Estimated by a model fitted to DFT

HfSiS(001) (P4/nmm) grown on iridium oxide (110) (P42/mnm)
functional: ML-predicted r²SCAN+rVV10
interfacial work of separation: 1 J/m2

F-43m BeS(110) on Fm-3m HfO2(110)
functional: ML-predicted r²SCAN+rVV10
interfacial work of separation: 1.86 J/m2

Pb(111) on SiO2(101) (α-cristobalite structure)
functional: ML-predicted r²SCAN+rVV10
remark: this method failed a lab check: a work of adhesion's change between two substrates
interfacial work of separation: 0.21 J/m2

niobium nitride (10-10) (P-6m2) grown on krypton difluoride (112) (I4/mmm)
functional: ML-predicted r²SCAN+rVV10
remark: this method failed a lab check: work of separation
interfacial work of separation: 2.66 J/m2

strontium oxide (100) (Fm-3m) grown on magnesium chloride (0001) (P-3m1)
functional: ML-predicted r²SCAN+rVV10
interfacial work of separation: 0.24 J/m2

tungsten(100) (Im-3m) grown on LaGa2(0001) (P6/mmm)
functional: ML-predicted r²SCAN+rVV10
interfacial work of separation: 3.75 J/m2

Ti2AlC(0001) (P63/mmc) grown on thorium dioxide (110) (Fm-3m)
functional: ML-predicted r²SCAN+rVV10
remark: this method failed a lab check: work of separation
interfacial work of separation: 1.64 J/m2

Al(001) on CoSi(001) (FeSi structure)
functional: ML-predicted r²SCAN+rVV10
remark: this method has passed no lab check, and failed one on pairs that react
interfacial work of separation: 2.84 J/m2

Pbam Ru5Si3(010) on P6222 CrSi2(10-10)
functional: ML-predicted r²SCAN+rVV10
remark: this method failed a lab check: work of separation
interfacial work of separation: 4.94 J/m2

tungsten mononitride (0001) (P-6m2) grown on tantalum iridium telluride (001) (Pmn21)
functional: ML-predicted r²SCAN+rVV10
interfacial work of separation: 1.61 J/m2

ditantalum nitride (10-10) (P-31m) grown on PdHg(110) (P4/mmm)
functional: ML-predicted r²SCAN+rVV10
interfacial work of separation: 2.72 J/m2

silica(001) (P41212) grown on Si2CN4(100) (Aea2)
functional: ML-predicted r²SCAN+rVV10
interfacial work of separation: 1.37 J/m2

Y2BiO2(103) (I4/mmm) grown on RbErO2(10-14) (R-3m)
functional: ML-predicted r²SCAN+rVV10
remark: this method failed a lab check: work of separation
interfacial work of separation: 0.91 J/m2

P63/mmc Ti(10-10) on Fm-3m NaCl(110)
functional: ML-predicted r²SCAN+rVV10
remark: this method failed a lab check: work of separation
interfacial work of separation: 0.74 J/m2

thorium disulfide (011) (Pnma) grown on barium titanate (010) (Amm2)
functional: ML-predicted r²SCAN+rVV10
interfacial work of separation: 1.4 J/m2

P21/c LaTaO4(100) on Cmc21 Bi2SiO5(110)
functional: ML-predicted r²SCAN+rVV10
interfacial work of separation: 1.63 J/m2

nickel germanide (101) (Pnma) grown on lanthanum tantalate (100) (P21/c)
functional: ML-predicted r²SCAN+rVV10
remark: this method failed a lab check: work of separation
interfacial work of separation: 1.02 J/m2

titanium aluminide (101) (P4/mmm) grown on BaAu2P4(111) (Fddd)
functional: ML-predicted r²SCAN+rVV10
remark: this method failed a lab check: work of separation
interfacial work of separation: 2.2 J/m2

MgPd(111) (Pm-3m) grown on nickel carbide (01-12) (R-3c)
functional: ML-predicted r²SCAN+rVV10
interfacial work of separation: 3.14 J/m2

P-6m2 NbN(10-10) on R-3m AgScO2(01-12)
functional: ML-predicted r²SCAN+rVV10
remark: this method failed a lab check: work of separation
interfacial work of separation: 1.05 J/m2

cobalt(110) (Fm-3m) grown on SrTl(110) (Pm-3m)
functional: ML-predicted r²SCAN+rVV10
interfacial work of separation: 2.21 J/m2

titanium nitride (100) (Fm-3m) grown on lanthanum tristannide (110) (Pm-3m)
functional: ML-predicted r²SCAN+rVV10
interfacial work of separation: 0.96 J/m2

YPd3(111) (Pm-3m) grown on scandium trialuminide (100) (Pm-3m)
functional: ML-predicted r²SCAN+rVV10
interfacial work of separation: 3.29 J/m2

aluminum(111) (Fm-3m) grown on Zr5Te4(110) (I4/m)
functional: ML-predicted r²SCAN+rVV10
interfacial work of separation: 1.15 J/m2

F-43m ZnSe(110) on Fm-3m NaF(100)
functional: ML-predicted r²SCAN+rVV10
interfacial work of separation: 0.2 J/m2

CoPt(001) (P4/mmm) grown on yttrium dihydride (110) (Fm-3m)
functional: ML-predicted r²SCAN+rVV10
interfacial work of separation: 2.82 J/m2

magnesium silicon nitride (010) (Pna21) grown on calcium carbonate (10-14) (R-3c)
functional: ML-predicted r²SCAN+rVV10
interfacial work of separation: 1.08 J/m2

ytterbium(100) (Fm-3m) grown on gallium nitride (10-10) (P63mc)
functional: ML-predicted r²SCAN+rVV10
remark: this method failed a lab check: work of separation
interfacial work of separation: 1.92 J/m2

tantalum hemicarbide (01-11) (P-3m1) grown on Ta2GaC(0001) (P63/mmc)
functional: ML-predicted r²SCAN+rVV10
interfacial work of separation: 5.25 J/m2

P4/nmm HfSiS(001) on Pnma TiSi(210)
functional: ML-predicted r²SCAN+rVV10
interfacial work of separation: 1.04 J/m2

interface between cobalt(0001) and K-terminated potassium magnesium fluoride (001)
functional: ML-predicted r²SCAN+rVV10
remark: this method failed a lab check: a work of adhesion's change between two substrates
interfacial work of separation: 0.34 J/m2

aluminum phosphide (110) (F-43m) grown on yttrium scandate (001) (Pnma)
functional: ML-predicted r²SCAN+rVV10
interfacial work of separation: 2.16 J/m2